Neural-network predictions for possibly hypothetical materials (not simulated directly):

When rubidium tellurate (Ama2) is calculated with ML-DFT (r2SCAN), the hole mass (along c) is 12.4 m_e. When Ag4NaF5 (I4) is calculated with ML-DFT (r2SCAN), the hole mass (along c) is 8.1 m_e. When Na2Mn(SeO3)2 (R-3m) is calculated with ML-r2SCAN+U, the hole mass (along c) is 10.7 m_e. When Ga5MnBi3O14 (P321) is calculated with ML-r2SCAN+U, the hole mass (along c) is 3.3 m_e.